Machine-learning estimates, not calculations

Calculations on chalcopyrite CuAlTe2 (110) with an orthorhombic LaYO3 (001) overlayer with estimated r2SCAN+rVV10 yield an ideal work of separation of 1.55 J/m2.

With estimated r2SCAN+rVV10, we obtain for cubic TiRu (100) with an oP10-CrB4 (101) overlayer an ideal work of separation of 4.15 J/m2.

With estimated r2SCAN+rVV10, we obtain for Fd-3m HfMo2(100) on P63/mmc Ti2AlC(0001) an ideal work of separation of 4.26 J/m2.

Calculations on orthorhombic RuGa2 (111) with a cubic LaH2 (111) overlayer with estimated r2SCAN+rVV10 (remark: this method failed a lab check: work of separation) yield an ideal work of separation of 1.72 J/m2.

Calculations on half-Heusler LiZnP (110) with a hexagonal Hf (10-11) overlayer with estimated r2SCAN+rVV10 (remark: this method failed a lab check: work of separation) yield an ideal work of separation of 2.35 J/m2.

With estimated r2SCAN+rVV10, we obtain for cubic Na2Se (111) with an orthorhombic Ru2Si (100) overlayer (remark: this method failed a lab check: work of separation) an ideal work of separation of 1.13 J/m2.

Calculations on orthorhombic Sr3GeO (010) with a tetragonal Hf3Te2 (001) overlayer with estimated r2SCAN+rVV10 (remark: this method failed a lab check: work of separation) yield an ideal work of separation of 0.71 J/m2.

Calculations on the Ag (111)/CrB-type NbB (010) interface with estimated r2SCAN+rVV10 (remark: this method has passed no lab check, and failed one on pairs that react) yield an ideal work of separation of 2.85 J/m2.

Calculations on tetragonal Ta2Si (211) with an orthorhombic Pt3Ge2 (100) overlayer with estimated r2SCAN+rVV10 yield an ideal work of separation of 4.07 J/m2.

Calculations on orthorhombic Ge2ON2 (100) with a trigonal La2O3 (0001) overlayer with estimated r2SCAN+rVV10 yield an ideal work of separation of 2.15 J/m2.

With estimated r2SCAN+rVV10, we obtain for rutile RuO2 (110) with a tetragonal FePt (101) overlayer an ideal work of separation of 1.67 J/m2.

Calculations on P6/mmm NbAu2(10-10) on Fddd RuAl2(001) with estimated r2SCAN+rVV10 (remark: this method failed a lab check: work of separation) yield an ideal work of separation of 3.78 J/m2.

Calculations on rhombohedral B (10-11) with a hexagonal Ti (0001) overlayer with estimated r2SCAN+rVV10 (remark: this method failed a lab check: work of separation) yield an ideal work of separation of 5.81 J/m2.

With estimated r2SCAN+rVV10, we obtain for TiAl(101) on Nb2C(01−12) (anti-CdI2 structure) (remark: this method has passed no lab check, and failed one on pairs that react) an ideal work of separation of 3.31 J/m2.

Calculations on CsCl-type LiTl (100) with an orthorhombic Ir2Si (010) overlayer with estimated r2SCAN+rVV10 yield an ideal work of separation of 2.28 J/m2.

Calculations on rock-salt KI (110) with a trigonal CdAs2O6 (10-10) overlayer with estimated r2SCAN+rVV10 yield an ideal work of separation of 0.49 J/m2.

With estimated r2SCAN+rVV10, we obtain for P4/mmm NbRu(101) on Fddd RuAl2(111) (remark: this method failed a lab check: work of separation) an ideal work of separation of 3.46 J/m2.

Calculations on cubic Fe (110) with a hexagonal PtSn (10-10) overlayer with estimated r2SCAN+rVV10 yield an ideal work of separation of 2.89 J/m2.

Calculations on delafossite CuCrO2 (11-20) with a B2 YAg (110) overlayer with estimated r2SCAN+rVV10 (remark: this method failed a lab check: work of separation) yield an ideal work of separation of 2.68 J/m2.

Calculations on orthorhombic ScAlO3 (110) with a fcc Cu (111) overlayer with estimated r2SCAN+rVV10 (remark: this method failed a lab check: work of separation) yield an ideal work of separation of 1.02 J/m2.

With estimated r2SCAN+rVV10, we obtain for P6/mmm NbAu2(11-20) on Fm-3m Li2Se(111) (remark: this method failed a lab check: work of separation) an ideal work of separation of 0.95 J/m2.

Calculations on cubic YbHg (110) with a body-centered tetragonal In (001) overlayer with estimated r2SCAN+rVV10 yield an ideal work of separation of 1.64 J/m2.

Calculations on Fm-3m Cu(111) on I4/mcm TiSb2(101) with estimated r2SCAN+rVV10 yield an ideal work of separation of 2.15 J/m2.

Calculations on TiSi2 (010) (Cmcm) with an orthorhombic CoB (210) overlayer with estimated r2SCAN+rVV10 yield an ideal work of separation of 3.97 J/m2.